Surrogate-model predictions

Formula & Method & Remark & Ideal work of separation [J/m^2] \\
\hline
Pd$_4$Se(100) (P$\bar{4}$2$_1$c)/YRh$_2$(110) (Fd$\bar{3}$m) & ML-predicted r2SCAN+rVV10 & - & 3.78 \\
Cmcm Hf3AlN(010) on I4/mmm TiH2(101) & ML-predicted r2SCAN+rVV10 & - & 2.73 \\
PaAs(100) (Fm$\bar{3}$m)/Sb$_2$Se$_3$(100) (Pnma) & ML-predicted r2SCAN+rVV10 & this method failed a lab check: work of separation & 0.83 \\
Mo(110) on MgAl2O4(001) (spinel structure) & ML-predicted r2SCAN+rVV10 & this method failed a lab check: a work of adhesion's change between two substrates & 1.2 \\
I4/m Ti4O5(101) on Cmcm BaCu4S3(010) & ML-predicted r2SCAN+rVV10 & this method failed a lab check: work of separation & 1.72 \\
Ru(0001) (P6$_3$/mmc)/Ti$_8$Se$_3$(20$\bar{1}$) (C2/m) & ML-predicted r2SCAN+rVV10 & - & 4.94 \\
SrZrO$_3$(001) (Pnma)/CoCr$_2$O$_4$(110) (Fd$\bar{3}$m) & ML-predicted r2SCAN+rVV10 & - & 2.94 \\
FePt(001) (P4/mmm)/LiBr(100) (Fm$\bar{3}$m) & ML-predicted r2SCAN+rVV10 & this method failed a lab check: work of separation & 0.77 \\
HoRh(111) (Pm$\bar{3}$m)/FeAl$_3$Si$_2$(110) (Pbcn) & ML-predicted r2SCAN+rVV10 & - & 3.75 \\
Fe(110) (Im$\bar{3}$m)/W(111) (Im$\bar{3}$m) & ML-predicted r2SCAN+rVV10 & - & 4.85 \\
Na(110) (Im$\bar{3}$m)/La(0001) (P6$_3$/mmc) & ML-predicted r2SCAN+rVV10 & - & 0.88 \\
Ga(001) (Cmce)/Sb(01$\bar{1}$5) (R$\bar{3}$m) & ML-predicted r2SCAN+rVV10 & - & 0.78 \\